In place of calculations or measurements, all entries below give a machine-learned model's estimate of what the named method would yield. Some random noise has been added.

System: an interstitial Zn atom attached to the vacancy-dopant cluster Ga2V in diamond-cubic Ge (Fd-3m); functional: surrogate DFT-HSE06; trapping energy (energy released when the neutral cluster binds one more neutral interstitial): about 4.2 eV.
At the surrogate DFT-HSE06 level, the association energy for neutral pair from neutral constituents (energy released on pairing) for the complex formed by Ta at an interstitial site and B at an interstitial site (Ta_{i}–B_{i}) in Si is 1.9 eV.
Density functional theory with surrogate DFT-HSE06 puts the binding energy E_b (neutral defects, positive = bound) for a La_Si-Au_Si pair in zincblende Si0.5Ge0.5 (compositionally ordered alloy) at 0.95 eV.
Within the surrogate DFT-HSE06 approximation, the binding energy (positive if they attract) (between neutral defects) for the (Mg_Si–Hf_Si) defect complex in silicon-I takes the value 1.4 eV.
